Estimates, from a fitted model

# ML-estimated workfunction [eV]; ML-estimated bulk modulus [gigapascals]; ML-estimated formation enthalpy [eV/atom]
Y6Zr6Ti3Al2C15: 3.68, 163, -0.82
NaK2N: 2.28, 17.3, 0.14
CoPdS2: 5.13, 123, -0.48
NaBi0.6Sb0.4Te2: 4.79, 28.7, -0.50
WCs0.01N1.99O2F4: 5.95, 13.5, -1.50
Cs8Be2Pd3F18: 4.10, 26.3, -2.73
Ca0.67La0.33B6: 2.63, 170, -0.45
Ce0.15Ca0.85B6: 2.70, 162, -0.45
SnLi5CI3N2: 4.36, 17.0, -0.77
AlPtI7: 5.33, 11.7, -0.46
B4.222As0.1Ge0.9: 5.36, 149, -0.06
Sr0.75La0.25B6: 2.57, 163, -0.45
Ta2N0.7388C0.2462: 3.91, 300, -0.88
Nb0.95Ta0.05: 4.30, 173, -0.04
Li2Mg0.06Ba0.94Si: 2.48, 30.0, -0.32
Ir0.76Co0.24O2: 5.98, 269, -0.92
La0.08Ca0.92B6: 2.86, 166, -0.44
ZrS0.25Se1.75: 5.31, 37.3, -1.54
P63/mmc AlPt3Sb: 4.88, 172, -0.70
I4/m Cd5Se4: 4.75, 45.3, -0.59
Te4Bi3: 5.02, 34.2, -0.16
Ce2Al8CoNi2: 3.79, 99, -0.58
LaSe3: 4.77, 47.1, -1.48
TiMn4Ge2C: 4.37, 142, -0.33
K1.72Na1.28Rh3Si2: 1.81, 33.6, -0.40
Mn0.4V0.6: 4.31, 155, -0.23
Ag0.4975Li1.4925Te: 4.54, 32.2, -0.90
I4/mmm CaIn3.99Tl0.01: 3.78, 41.3, -0.32
MnGe3Te4: 4.67, 38.3, -0.25
Cs3FeO3: 2.86, 33.5, -1.62
Nb2GeTe4: 4.48, 52, -0.55
Pr10Si6B3: 2.84, 71, -0.70